Source of all values: a machine-learned model estimating the named method's output, not calculations or measurements. Some random noise has been added.

ML-estimated HSE06 | Ni on Si's site next to interstitial F in zinc-blende SiGe (F-43m, an ordered alloy) | association energy (positive means attraction) for neutral pair from neutral constituents | about 1.0 eV
The predicted bulk-to-interface segregation energy for the zinc-on-Si substitution located at the Si(001)/BaGe (relaxed from COD 2311050) boundary (remark: an idealized interface), using ML-estimated r2SCAN, is about -1.8 eV.
The ML-estimated HSE06 data give the binding energy (energy released on pairing) for neutral defects for Cr at an interstitial site complexed with O replacing As (Cr<sub>i</sub>–O<sub>As</sub>) in zinc blende gallium monoarsenide (F-43m, #216) as 1.6 eV.
ML-estimated HSE06 predicts the complex binding energy for neutral pair from neutral constituents (positive = bound) for Sc on Ge's site next to interstitial H in alpha-quartz GeO2 (P3121) to be about 4.2 eV.
Turning to Nb3Au2 on SiGe(110) with one tungsten atom in an interstitial position at the interface (remark: an idealized interface), the ML-estimated r2SCAN solute segregation energy (energy with the dopant at its preferred interface site less that with it in the semiconductor) amounts to -3.50 eV.
Modelling the Niᵢ–Sᵢ complex in tetragonal GeO₂ with ML-estimated HSE06, one finds that the complex binding energy for neutral defects (positive if bound) is about 3.00 eV.
System: Sb(0001) deposited over sulfur at 2.14 monolayer coverage on CoSi2(110) (remark: not checked against measurements); functional: ML-estimated r2SCAN; impurity-modified work of separation: 0.3 J/m².
Turning to the Co(0001)-on-BaO(001) interface carrying a sheet density of 3.9e14 zirconium atoms per cm² (remark: this method failed a lab check: a work of adhesion's change between two substrates), the ML-estimated r2SCAN+rVV10 relaxed work of separation (cost per unit area of detaching the film, with the impurity on the more favourable face) amounts to 1.5 J/m².
